Surrogate-model predictions

Within ML-predicted r²SCAN+rVV10, La(111) on MoO2(−101) (tugarinovite structure) (remark: this method has passed no lab check, and failed one on pairs that react) is found to have a W_sep of 3.22 J/m^2.

Within ML-predicted r²SCAN+rVV10, a MoB2(10-14)/Ti(10-10) stack is found to have a W_sep of 5.14 J/m^2.